amorphous Sm0.7Si0.3O1.65 on InGaAs2 by ML-r²SCAN with hybrid band edges (remark: a learned potential made the glass; this method failed a lab check; 4f levels left out) => electron barrier 3.1 eV
4H-SiC–La₀.₆Ga₀.₄O₁.₅ interface by ML-r²SCAN with hybrid band edges (remark: a learned potential made the glass; this method failed a lab check) => electron barrier 0.1 eV
amorphous Al0.9Sc0.1O0.91N0.39 on GaN by ML-r²SCAN with hybrid band edges (remark: a learned potential made the glass; this method failed a lab check) => electron barrier 1.9 eV
amorphous N0.8Zr0.2O2.4 on GaN by ML-r²SCAN with hybrid band edges (remark: a learned potential made the glass; this method failed a lab check) => electron barrier 2.3 eV